Machine-learning estimates, not calculations

[estimated HSE06] wurtzite gallium mononitride (P6_3mc), Fe–Lu defect pair (Fe_Ga–Lu_Ga) (remark: shallow levels aren't counted): (+1/0) charge transition level below the CBM = 3.16 eV
[ML-HSE06] alpha-quartz SiO2 (P3221), Ge on Si's site next to Na on Si's site (remark: shallow levels aren't counted): (+2/+1) charge transition level below the CBM = 7.47 eV
[ML-predicted HSE06] diamond cubic elemental silicon, Co–Ge defect pair (Co_Si–Ge_Si) (remark: shallow levels aren't counted): (+1/0) charge transition level below the CBM = 0.89 eV
[ML-estimated HSE06] beta-gallium sesquioxide (C2/m), C–Sb defect pair (C_Ga–Sb_Ga) (remark: shallow levels aren't counted): (+3/+1) charge transition level below the CBM = 1.29 eV